Surrogate-model predictions

ML-predicted r2SCAN run on SnO2, Ta atom at an interstitial site with charge +2, rutile finished: migration barrier = 1.2 eV
estimated r2SCAN run on CdTe, mobile interstitial F [-1], zinc-blende finished: activation energy for migration = 0.92 eV